# Output of a DFT surrogate for known or invented materials

Calculations on UP2Se6 (#84) (at T = 300 K) with ML-r²SCAN+rVV10 yield a monoisotopic lattice thermal conductivity of 1.3 W/m-K.

With ML-r²SCAN+U, we obtain for AgPdOF4 (P-1) (at 300 K) a monoisotopic lattice thermal conductivity of 2.8 W/m-K.

Calculations on HgRa2S3 (#62) (temperature: 300) with ML-r2SCAN yield a κL (avg., isotopically pure, 300 K, r2SCAN-BTE) of 1.0 W/m-K.

With ML-r²SCAN+rVV10, we obtain for SnGaAgSe4 (#135) (at T = 300 K) a monoisotopic lattice thermal conductivity of 1.6 W/m-K.

With ML-r²SCAN+rVV10, we obtain for InTlRb2Sb2 (#2) (temperature: 300) a κL (avg., isotopically pure, 300 K, r2SCAN-BTE) of 0.5 W/m-K.

Calculations on Sr2Fe3As2O2 (P-62c) (at 300 K) with ML-r2SCAN yield a monoisotopic lattice thermal conductivity of 5 W/m-K.

With ML-r²SCAN+U, we obtain for Mg3Ca2F15 (#19) (at T = 300 K) a monoisotopic lattice thermal conductivity of 1.5 W/m-K.

Calculations on LiZnGaSiP2S2 (P-4) with ML-r2SCAN yield a κL (avg., isotopically pure, 300 K, r2SCAN-BTE) of 18 W/m-K.

With ML-r²SCAN+rVV10, we obtain for GdCsSe2 (#166) (at T = 300 K) a monoisotopic lattice thermal conductivity of 3.0 W/m-K.

With ML-r²SCAN+rVV10, we obtain for AcCsO2 (#15) a κL (avg., isotopically pure, 300 K, r2SCAN-BTE) of 2.3 W/m-K.

With ML-r2SCAN, we obtain for FeGa3AlCaSeO7 (#2) (at T = 300 K) a monoisotopic lattice thermal conductivity of 7 W/m-K.

Calculations on ScSbSe3 (#62) with ML-r2SCAN yield a κL (avg., isotopically pure, 300 K, r2SCAN-BTE) of 1.8 W/m-K.

Calculations on Pb3In10Tl2S19 (#5) (temperature: 300) with ML-r²SCAN+rVV10 yield a κL (avg., isotopically pure, 300 K, r2SCAN-BTE) of 0.4 W/m-K.

With ML-r²SCAN+U, we obtain for GeMgVF6 (#6) (at T = 300 K) a monoisotopic lattice thermal conductivity of 2.3 W/m-K.

Calculations on Ba2Cu2TeO6Br2 (P21/c) (at 300 K) with ML-r2SCAN yield a monoisotopic lattice thermal conductivity of 1.2 W/m-K.

With ML-r2SCAN, we obtain for ordered Hg0.2Cd0.8S (#119) a κL (avg., isotopically pure, 300 K, r2SCAN-BTE) of 2.2 W/m-K.